Crystal; Theory; Unrelaxed work of separation [J/m²]
monolayer WS2 on Td-MoTe2; ML-r2SCAN+rVV10; 0.3
ML PbI₂ on a RhTe₂ electrode; ML-r2SCAN+rVV10; 0.2
ML ZrSe₂ on a Nb₂CS₂ electrode; ML-r2SCAN+rVV10; 0.3
ML MoS₂ on a Pt(111) electrode; ML-r2SCAN+rVV10; 1.2
ML BiOCl on a CuZn(110) electrode; ML-r2SCAN+rVV10; 0.3
ML PdSe₂ on a TaN(100) electrode; ML-r2SCAN+rVV10; 3.7
ML Bi₂Se₃ on an IrTe₂ electrode; ML-r2SCAN+rVV10; 0.3
ML phosphorene on a Ti₂CCl₂ electrode; ML-r2SCAN+rVV10; 0.3
ML SnS on a ZrC(100) electrode; ML-r2SCAN+rVV10; 0.9
ML SnS₂ on a Zn(101̄0) electrode; ML-r2SCAN+rVV10; 0.5
monolayer MoSSe (Se side down) on Ni(111); ML-r2SCAN+rVV10; 1.2
ML arsenene on a VTe₂ electrode; ML-r2SCAN+rVV10; 0.3
ML Bi₂Te₃ on a Mo(110) electrode; ML-r2SCAN+rVV10; 3.1
monolayer ZrS3 on HfN(100); ML-r2SCAN+rVV10; 3.6
monolayer α-In2Se3 (tetrahedral In down) on HfSiS; ML-r2SCAN+rVV10; 0.3
ML MoS₂ on a PdTe₂ electrode; ML-r2SCAN+rVV10; 0.3
ML WSi₂N₄ on a Ca₂N electrode; ML-r2SCAN+rVV10; 0.8
monolayer SnS on HfSiS; ML-r2SCAN+rVV10; 0.3
ML MoTe₂ on an AuAl₂(111) electrode; ML-r2SCAN+rVV10; 0.6
ML WSi₂N₄ on a CoSi₂(111) electrode; ML-r2SCAN+rVV10; 0.3
monolayer ZrS3 on Re(0001); ML-r2SCAN+rVV10; 3.4
ML MoSSe (S side down) on an Ir(111) electrode; ML-r2SCAN+rVV10; 1.4
ML PbI₂ on a HfTe₂ electrode; ML-r2SCAN+rVV10; 0.2
ML h-BN on a Sb(0001) electrode; ML-r2SCAN+rVV10; 0.2
ML MoSSe (S side down) on an Ir(110) electrode; ML-r2SCAN+rVV10; 1.9
ML InSe on a VSe₂ electrode; ML-r2SCAN+rVV10; 0.2
ML HfSe₂ on an AuAl₂(111) electrode; ML-r2SCAN+rVV10; 0.7
ML SnO on a NbN(100) electrode; ML-r2SCAN+rVV10; 1.2
ML Bi₂Se₃ on an Ag(100) electrode; ML-r2SCAN+rVV10; 0.8
ML phosphorene on a Nb(110) electrode; ML-r2SCAN+rVV10; 5.2
monolayer Bi2Se3 on Os(0001); ML-r2SCAN+rVV10; 2.6
monolayer BiOI on WSi2(110); ML-r2SCAN+rVV10; 0.6